# Approximate values from a learned model for known or invented materials

ML-r2SCAN predicts that Ba3La2MoO9 [P-3m1] has an electron effective mass m* of 1.56 m_0.
ML-r²SCAN+U+rVV10 predicts that Fe₂Co₅PbCl₁₂O₃ [No. 2] has an electron effective mass m* of 33 m_0.
ML-r²SCAN+U predicts that ordered Rb₀.₅Na₀.₅MoO₂ [No. 194] has an electron effective mass m* of 1.55 m_0.
ML-r²SCAN+rVV10 predicts that LaSnAlS₄ [No. 4] has an electron effective mass m* of 1.04 m_0.
ML-r²SCAN+rVV10 predicts that Sr₃Lu₄O₉ [No. 146] has an electron effective mass m* of 0.47 m_0.
ML-r²SCAN+rVV10 gives C15H18Br2O5 [P-1] an electron effective mass m* of 8.6 m_0.
ML-r2SCAN gives KAl(NH₂)₄ [No. 2] an electron effective mass m* of 0.49 m_0.
ML-r2SCAN predicts that Cd₂GaF₇ [No. 166] has an electron effective mass m* of 0.44 m_0.
ML-r2SCAN predicts that GdPtF7 [P21/c] has an electron effective mass m* of 7.3 m_0.
ML-r2SCAN gives RaSr2TeO6 [R-3] an electron effective mass m* of 0.46 m_0.
ML-r2SCAN gives Ba₂CdF₆ [No. 14] an electron effective mass m* of 0.64 m_0.
ML-r²SCAN+rVV10 predicts that Mg₂Bi₂S₅ [No. 12] has an electron effective mass m* of 0.40 m_0.
ML-r²SCAN+rVV10 predicts that BaLa₂ZnTeSe₄ [No. 140] has an electron effective mass m* of 0.53 m_0.
ML-r²SCAN+U gives GaCrNbO₆ [No. 82] an electron effective mass m* of 2.8 m_0.
ML-r²SCAN+U gives CsKNpFeO₆ [No. 129] an electron effective mass m* of 7.5 m_0.
ML-r2SCAN predicts that Ag2ZrTe2S [C2/m] has an electron effective mass m* of 1.06 m_0.